Estimates, from a fitted model

# ML-estimated energy of formation [eV/atom]; ML-estimated melting point [kelvin]; ML-estimated Debye temperature [kelvin]; ML-estimated atomic volume [Å³]
C2CoRh: 0.10 1400 491 9.4
Ag6Si2Te7: -0.15 890 137 28
Ir2O7 (P2_12_12_1): -0.51 730 307 12.5
As8Ti: -0.23 910 309 20
CsO3: -0.68 570 152 21
Al2Pd: -0.65 1500 356 16.7
SCl4: -0.30 250 151 28
Ho3O7Ru: -3.08 2100 423 12.6
YSi6: -0.17 1200 504 19.3
Pb3Sb5: -0.06 690 160 31
H7SiYb3: -0.59 1100 330 10.9
CaHo2O4: -3.73 2400 408 13.8
In2W: 0.17 1400 240 21
FOTb: -4.21 2400 405 13.5
LiSe: -1.04 900 262 19.8
CoRb2: 0.21 560 95.7 49